Machine-learning estimates, not calculations

{"compound": "TiAl(101) on Ta-ended TaN(0001) (tungsten carbide structure)", "method": "ML-r2SCAN+rVV10", "remark": "this method has passed no lab check, and failed one on pairs that react", "interface separation energy [J/m²]": 4.72}
{"compound": "HoTl (111) deposited on hexagonal C (0001)", "method": "ML-r2SCAN+rVV10", "work of separation per unit area [J/m²]": 0.74}
{"compound": "P63/mmc Hf(0001) on Fm-3m Co2MnGa(100)", "method": "ML-r2SCAN+rVV10", "work of separation per unit area [J/m²]": 5.11}
{"compound": "HgPo (110) deposited on Sr2GeSe4 (010)", "method": "ML-r2SCAN+rVV10", "remark": "this method failed a lab check: work of separation", "work of separation per unit area [J/m²]": 0.69}
{"compound": "CaZn2As2 (10-11) deposited on Zn2V2O7 (111)", "method": "ML-r2SCAN+rVV10", "work of separation per unit area [J/m²]": 0.94}
{"compound": "Ti3AlN (111) deposited on Zr2Ni (110)", "method": "ML-r2SCAN+rVV10", "work of separation per unit area [J/m²]": 3.83}
{"compound": "Nb2B3 (010) deposited on SrZnO2 (101)", "method": "ML-r2SCAN+rVV10", "remark": "this method failed a lab check: work of separation", "work of separation per unit area [J/m²]": 2.58}
{"compound": "CoPt (101) deposited on AlInAs2 (100) [zincblende (110)]", "method": "ML-r2SCAN+rVV10", "remark": "this method failed a lab check: work of separation", "work of separation per unit area [J/m²]": 2.11}
{"compound": "Ru7B3 (0001) deposited on cubic La (111)", "method": "ML-r2SCAN+rVV10", "work of separation per unit area [J/m²]": 4.41}
{"compound": "NiB (010) deposited on CdBr2 (0001) [4H polytype]", "method": "ML-r2SCAN+rVV10", "remark": "this method failed a lab check: work of separation", "work of separation per unit area [J/m²]": 0.3}
{"compound": "Pt5Se4 (001) deposited on Hf (10-11)", "method": "ML-r2SCAN+rVV10", "work of separation per unit area [J/m²]": 3.35}
{"compound": "Cu3TaSe4 (100) deposited on InP (100)", "method": "ML-r2SCAN+rVV10", "work of separation per unit area [J/m²]": 1.02}